Estimates for ideal, clean interfaces

Task: estimate the surrogate r2SCAN+rVV10 result for Ti₂N (111) covered by Fe (110) (remark: this method has passed no lab check, and failed one on pairs that react).
Answer: W_sep 3.6 J/m^2

Q: What does surrogate r2SCAN+rVV10 give for NbP (001) deposited on Mg₂Sn (110) (remark: this method failed a lab check: work of separation)?
A: The W_sep is 2.5 J/m^2.

Q: What does surrogate r2SCAN+rVV10 give for ZrSiS (001) deposited on Fe₂O₃ (101̄1) (remark: this method failed a lab check: work of separation)?
A: The W_sep is 0.6 J/m^2.

Q: What does surrogate r2SCAN+rVV10 give for Pm (0001) deposited on LaSeF (0001) (remark: this method failed a lab check: work of separation)?
A: The W_sep is 1.5 J/m^2.

Q: What does surrogate r2SCAN+rVV10 give for F-43m InP(110) on Cmc21 Sr2Nb2O7(010)?
A: The W_sep is 0.8 J/m^2.

Q: What does surrogate r2SCAN+rVV10 give for P6/mmm NbB2(0001) on 6H SiC(0001)A (remark: this method failed a lab check: work of separation)?
A: The W_sep is 5.2 J/m^2.

Q: What does surrogate r2SCAN+rVV10 give for Tl(0001) on MgB-ended MgB2(10−14) (aluminium diboride structure) (remark: this method has passed no lab check, and failed one on pairs that react)?
A: The W_sep is 1.3 J/m^2.

Q: What does surrogate r2SCAN+rVV10 give for Pnnm NiSb2(010) on Fm-3m TiN(100)?
A: The W_sep is 0.9 J/m^2.

Task: estimate the surrogate r2SCAN+rVV10 result for B-ended W₂B (001) covered by TiAl (101) (remark: this method has passed no lab check, and failed one on pairs that react).
Answer: W_sep 4.4 J/m^2

Task: estimate the surrogate r2SCAN+rVV10 result for TbMg (100) deposited on Ba₂SnO₄ (001) (remark: this method failed a lab check: work of separation).
Answer: W_sep 1.7 J/m^2

Q: What does surrogate r2SCAN+rVV10 give for Pnnm CuSe2(101) on Im-3m Ir3Ge7(100)?
A: The W_sep is 1.1 J/m^2.

Q: What does surrogate r2SCAN+rVV10 give for Pd₃Sn (111) deposited on ScAlO₃ (110) (remark: this method failed a lab check: work of separation)?
A: The W_sep is 1 J/m^2.

Task: estimate the surrogate r2SCAN+rVV10 result for Nb₂C (011̄1) covered by Ni (111) (remark: this method has passed no lab check, and failed one on pairs that react).
Answer: W_sep 4 J/m^2

Q: What does surrogate r2SCAN+rVV10 give for YPt₃ (100) deposited on Mo₂B (001)?
A: The W_sep is 5.7 J/m^2.

Task: estimate the surrogate r2SCAN+rVV10 result for Ni₃N (101̄1) deposited on SnSe (100) [Pnma] (remark: this method failed a lab check: work of separation).
Answer: W_sep 2.3 J/m^2

Task: estimate the surrogate r2SCAN+rVV10 result for I-42m V3S(100) on Fm-3m Pb(110).
Answer: W_sep 1.9 J/m^2